Ag in contact with Ga$_{2}$AsP(001) / ML-DFT-r2SCAN / interface energy 0.97 J/m²
Mg$_{2}$Y in contact with 4H-SiC(000$\bar{1}$) / ML-DFT-r2SCAN / interface energy 0.98 J/m²
Hf$_{2}$Au in contact with ZnO(0001) / ML-DFT-r2SCAN / interface energy -4.49 J/m²
ScP in contact with CdSe(0001) / ML-DFT-r2SCAN / interface energy -0.28 J/m²
NiSb on InAlP2(001) / ML-DFT-r2SCAN / interface energy 0.85 J/m²
Zr$_{3}$Au in contact with N-terminated diamond(111) / ML-DFT-r2SCAN / interface energy 3.60 J/m²
Gd$_{3}$Si$_{5}$ in contact with O-terminated diamond(111) / ML-DFT-r2SCAN / interface energy -5.60 J/m²
Ni$_{4}$B$_{3}$ in contact with 6H-SiC(000$\bar{1}$) / ML-DFT-r2SCAN / interface energy 1.68 J/m²
TaPd$_{3}$ in contact with InGaP$_{2}$(001) / ML-DFT-r2SCAN / interface energy 0.43 J/m²
Os in contact with diamond(111) / ML-DFT-r2SCAN / interface energy 4.30 J/m²
Hf$_{2}$Si in contact with AlGaAs$_{2}$(110) / ML-DFT-r2SCAN / interface energy 0.90 J/m²
PdCoO$_{2}$ in contact with 6H-SiC(0001) / ML-DFT-r2SCAN / interface energy -3.76 J/m²